Crystal & Space group & Theory & Hydrogen adsorption energy calculated with the HSE06 hybrid functional [eV] \\
\hline
Ce7MgGa3Co(0 1 1) surface & Pbcm, No. 57 & an ML model of the study of adsorption in HSE06 (starting from r2SCAN's structures) & -0.91 \\